Output of a DFT surrogate for real and hypothetical materials.

| Crystal | Method | Remark | Result |
|---|---|---|---|
| MgSe/Zn0.5Mg0.5Se0.8125Te0.1875 on InP(001) | ML-HSE06 + SOC | this method failed a lab check | valence-band edge of MgSe above that of Zn$_{0.5}$Mg$_{0.5}$Se$_{0.8125}$Te$_{0.1875}$ -0.87 eV |
| GaAs0.9375P0.0625/Ge on InP(001) | ML-HSE06 + SOC | this method failed a lab check | valence-band edge of GaAs$_{0.9375}$P$_{0.0625}$ above that of Ge -0.48 eV |